Hf3Ag–amorphous HfSiO4 interface; ML-r2SCAN (remark: a learned potential made the glass; this method failed a lab check); effective workfunction Φ_eff 3.90 eV